Crystal & Symmetry & Method & Workfunction [eV] \\
\hline
Ga2Zn2Er(110) surface & #139 & ML-r2SCAN & 4.2 \\